# Learned estimates of DFT results for possibly hypothetical materials

Q: What does ML-r2SCAN+rVV10 give for rhombohedral CdNa<sub>2</sub>P<sub>4</sub>O<sub>12</sub> (space group No. 148)?
A: The formation energy is -2.34 eV/atom.

Task: estimate the ML-r2SCAN+rVV10 result for the rhombohedral Ag<sub>3</sub>La<sub>4</sub>(01-15) surface (space group No. 166).
Answer: work function 3.03 eV

Q: What does ML-RPBE give for the triclinic Ir<sub>7</sub>TiO<sub>16</sub>(010) surface (space group No. 2)?
A: The adsorption energy of H by RPBE is -1.04 eV.

Q: What does ML-HSE give for triclinic V<sub>2</sub>HfMgO<sub>6</sub> (space group No. 1)?
A: The electronic permittivity is 4.39.